Surrogate-model predictions

- Pbca ZnSb(100) on Fm-3m LiF(100): ML-predicted r²SCAN+rVV10 ideal work of separation 0.13 J/m²
- HoTl(110) on LaMg3(111): ML-predicted r²SCAN+rVV10 ideal work of separation 1.79 J/m²